# Machine-learning estimates for known or invented materials

crystal; space group; method; remark; highest zone-center phonon frequency [cm⁻¹]
BeAl4S7; C2/m; ML-r2SCAN; without LO-TO splitting; 587
Sn3GaO; Cmcm; ML-r2SCAN; without LO-TO splitting; 407
MnCuBe4; F-43m; ML-r2SCAN; without LO-TO splitting; 743
Ti3VGe2C2; P3m1; ML-r2SCAN; without LO-TO splitting; 633
Ba2MgAs2; Ibam; ML-r2SCAN+rVV10; without LO-TO splitting; 287
Zn(IO3)2; P2_1; ML-r2SCAN+rVV10; without LO-TO splitting; 815
Co2CrGa; P4mm; ML-r2SCAN; without LO-TO splitting; 282
Tb2C2Te; C2/c; ML-r2SCAN; without LO-TO splitting; 1511
Cr2VO6; P42/mnm; ML-r2SCAN+rVV10; without LO-TO splitting; 760
Ba2SrCdO4; P2/m; ML-r2SCAN; without LO-TO splitting; 442
Sr2CdO2Cl2; C2/m; ML-HSEsol; without LO-TO splitting; 585
LaNbO4; R3; ML-r2SCAN; without LO-TO splitting; 828
Li2CaSiS4; I-42m; ML-r2SCAN; without LO-TO splitting; 515
KCaCrF6; P-31c; ML-r2SCAN+U; without LO-TO splitting; 568
BaH2; P4_2/m; ML-r2SCAN; without LO-TO splitting; 1027
C4H6O6Zn; P21/c; ML-r2SCAN+rVV10; without LO-TO splitting; 3416
Nd2NbGe3AsO14; P-1; ML-r2SCAN+U; without LO-TO splitting; 886
Mg2CuO3; Immm; ML-PBEsol+U; without LO-TO splitting; 564
Ba2GeSe4; Ama2; ML-r2SCAN+rVV10; without LO-TO splitting; 275
Cs2AlF5·H2O; Cmcm; ML-r2SCAN; without LO-TO splitting; 3512
ScPt3; Pm-3m; ML-r2SCAN; without LO-TO splitting; 219
CuScSe2; P3m1; ML-r2SCAN; without LO-TO splitting; 278
K3Y3Cd3Pd2Pt2S13; C2/m; ML-r2SCAN; without LO-TO splitting; 385
CuAgFeO3; R3c; ML-HSE06; without LO-TO splitting; 667
SrGa; Cmcm; ML-r2SCAN; without LO-TO splitting; 176
K2In5H3O10; P3m1; ML-r2SCAN; without LO-TO splitting; 2972
BaV4O8; Pm; ML-r2SCAN+U; without LO-TO splitting; 730
Rb2VCl3F; Immm; ML-r2SCAN+U; without LO-TO splitting; 374
Ag2PtF4; P2_1/c; ML-r2SCAN; without LO-TO splitting; 526
ScFe2Si2; Pbcm; ML-r2SCAN; without LO-TO splitting; 464
SnCrO3; Pnma; ML-PBEsol+U; without LO-TO splitting; 664
SrMgGaGeN; P2_1/m; ML-r2SCAN; without LO-TO splitting; 614